Estimates, from a fitted model

Columns: ML-estimated enthalpy of formation [eV atom⁻¹]; ML-estimated Young's modulus [GPa]; ML-estimated Debye temperature [K]; ML-estimated bulk modulus [GPa]; ML-estimated atomic volume Ω [Å³/atom]
NiMoS4: -0.56 83 307 54 17.7
TaIr2: -0.60 390 328 320 15.2
Sb2TeO6: -1.4 88 307 55 14.1
S3Mg: -0.9 59 340 37 20
IrMg: -0.31 187 323 160 15.0
AgHg4AuOF10: -1.3 37.0 166 60 15.2
K4Pb: -0.21 10.2 129 9 48
S0.03Li0.97Sb: -0.45 35.5 215 29 23